Values estimated by a neural network for possibly hypothetical materials

Task: estimate the ML-HSE06 hybrid DFT result for a substitutional F impurity at the Te site (F_Te) in SSe₉Si₆Te₂ (Cm, No. 8) (remark: further charges may be stable).
Answer: transition level ε(0/-) measured from the VBM 1.73 eV

Q: What does ML-r2SCAN with HSE06 band edges give for N on O's site in La2Si2O7 (P-1) (remark: further charges may be stable)?
A: The transition level ε(0/-) measured from the VBM is 2.17 eV.

Task: estimate the ML-r2SCAN with HSE06 band edges result for a substitutional Li impurity at the Sr site (Li_Sr) in GaN₃Sr₃ (P6₃/m, No. 176) (remark: further charges may be stable).
Answer: transition level ε(0/-) measured from the VBM 0.55 eV

Q: What does ML-r2SCAN+rVV10 with HSE06 band edges give for Ge on Bi's site in Bi2OS2 (P4/nmm) (remark: further charges may be stable)?
A: The transition level ε(0/-) measured from the VBM is 0.56 eV.

Q: What does ML-HSE06 hybrid DFT give for a substitutional N impurity at the S site (N_S) in CdS₂Zn (Pna2₁, No. 33) (remark: further charges may be stable)?
A: The transition level ε(0/-) measured from the VBM is 0.63 eV.

Task: estimate the ML-DD-RSH-CAM result for a substitutional Co impurity at the Al site (Co_Al) in AlO₉V₃ (C2/c, No. 15) (remark: further charges may be stable).
Answer: transition level ε(0/-) measured from the VBM 2.94 eV

Task: estimate the ML-HSE06 hybrid DFT result for a substitutional Y impurity at the Ce site (Y_Ce) in As₂CeLi₂ (P3̄m1, No. 164) (remark: further charges may be stable).
Answer: transition level ε(0/-) measured from the VBM 0.15 eV

Q: What does ML-HSE06 hybrid DFT give for a substitutional N impurity at the O site (N_O) in CK₂O₃ (C2/c, No. 15) (remark: further charges may be stable)?
A: The transition level ε(0/-) measured from the VBM is 3.34 eV.